Surrogate-model predictions

Q: What does estimated r2SCAN+rVV10 give for F-43m ZnTe(111)A with a P-3m1 SrZn2As2(0001) overlayer?
A: The work of separation is 0.75 J/m².

Q: What does estimated r2SCAN+rVV10 give for P212121 BaGeO3(001) with a P4/mbm Nb3Si2(111) overlayer (remark: this method failed a lab check: work of separation)?
A: The work of separation is 1.57 J/m².

Q: What does estimated r2SCAN+rVV10 give for Pnma MoGe2(001) with a Pnma Pt2Ge3(100) overlayer?
A: The work of separation is 3.64 J/m².

Q: What does estimated r2SCAN+rVV10 give for Pbam Ru5Si3(100) with an I41/amd YSi2(001) overlayer?
A: The work of separation is 4.52 J/m².

Q: What does estimated r2SCAN+rVV10 give for Pm-3m TmAu(111) with an Im-3m Li(110) overlayer?
A: The work of separation is 1.67 J/m².

Task: estimate the estimated r2SCAN+rVV10 result for P63/mmc MoSe2(0001) with a R-3m Sr2NBr(10-14) overlayer.
Answer: work of separation 0.48 J/m²

Task: estimate the estimated r2SCAN+rVV10 result for P63/mcm Hf5Si3(10-10) on P63/mmc Mg(0001).
Answer: work of separation 2.41 J/m²

Task: estimate the estimated r2SCAN+rVV10 result for P63/mmc InGaO3(0001) with a Fm-3m Al(111) overlayer (remark: this method failed a lab check: work of separation).
Answer: work of separation 1.76 J/m²

Task: estimate the estimated r2SCAN+rVV10 result for P63/mcm Zr5Al3C(10-10) on Pnma LaScO3(100) (remark: this method failed a lab check: work of separation).
Answer: work of separation 1.81 J/m²

Q: What does estimated r2SCAN+rVV10 give for P6222 NbSi2(10-11) with a P-31m Ta2N(10-10) overlayer?
A: The work of separation is 3.89 J/m².

Q: What does estimated r2SCAN+rVV10 give for I41md NbP(001) with a P-3m1 TiSe2(0001) overlayer?
A: The work of separation is 2.3 J/m².

Task: estimate the estimated r2SCAN+rVV10 result for Fd-3m HfMo2(110) with a Fm-3m Ir(111) overlayer.
Answer: work of separation 5.89 J/m²

Task: estimate the estimated r2SCAN+rVV10 result for Fm-3m Rh2P(111) with an I4/mcm V5Si3(100) overlayer.
Answer: work of separation 4.27 J/m²

Q: What does estimated r2SCAN+rVV10 give for P63/mmc Tm(10-11) with a P4/mbm Hf3Ge2(110) overlayer?
A: The work of separation is 3.26 J/m².

Task: estimate the estimated r2SCAN+rVV10 result for P63/mmc MoTe2(0001) on I41/amd GdVO4(100).
Answer: work of separation 0.33 J/m²

Task: estimate the estimated r2SCAN+rVV10 result for P4/mmm TiAl(110) with a Pm-3m Pd3Sn(111) overlayer.
Answer: work of separation 3.23 J/m²